Output of a DFT surrogate for real and hypothetical materials (not first-principles results):

GaSb/GaAs0.3125Sb0.6875 on AlAs0.1875Sb0.8125(001)
functional: ML-HSE06+SOC
remark: this method failed a lab check
hole barrier from the first layer into the second: 0.1 eV

In0.4375Ga0.5625As/In0.0625Al0.9375Sb on In0.125Al0.875Sb(001)
functional: ML-HSE06+SOC
remark: this method failed a lab check
hole barrier from the first layer into the second: 0.1 eV

MgSe/CdS0.25Se0.625Te0.125 on CdSe(001)
functional: ML-HSE06+SOC
remark: this method failed a lab check
hole barrier from the first layer into the second: -0.8 eV

Ge/Si0.75Sn0.25 on Si0.78125Ge0.21875(001)
functional: ML-HSE06+SOC
remark: this method failed a lab check
hole barrier from the first layer into the second: 0.4 eV